Surrogate-model predictions

{"formula": "tetragonal TaAs (001)/full-Heusler Co2FeAl (111)", "xc": "ML-predicted r2SCAN+rVV10", "work of separation [J/m²]": 5.45}
{"formula": "Tl(0001) on KBr(110) (rock salt structure)", "xc": "ML-predicted r2SCAN+rVV10", "remark": "this method failed a lab check: a work of adhesion's change between two substrates", "work of separation [J/m²]": 0.3}
{"formula": "P63/mmc ScTe(10-11) on P-6m2 WN(10-10)", "xc": "ML-predicted r2SCAN+rVV10", "work of separation [J/m²]": 1.93}
{"formula": "cubic Ge (111)/orthorhombic CaBr2 (010)", "xc": "ML-predicted r2SCAN+rVV10", "work of separation [J/m²]": 0.52}
{"formula": "Pb (111)–VSi-ended V3Si (001) interface", "xc": "ML-predicted r2SCAN+rVV10", "remark": "this method has passed no lab check, and failed one on pairs that react", "work of separation [J/m²]": 2.09}
{"formula": "hexagonal Pt2Ge (10-10)/tetragonal FePt (001)", "xc": "ML-predicted r2SCAN+rVV10", "work of separation [J/m²]": 4.4}
{"formula": "rutile-type IrO2 (101)/cubic LaH2 (111)", "xc": "ML-predicted r2SCAN+rVV10", "work of separation [J/m²]": 4.21}
{"formula": "trigonal La2O3 (0001)/orthorhombic GdAlO3 (110)", "xc": "ML-predicted r2SCAN+rVV10", "work of separation [J/m²]": 1.47}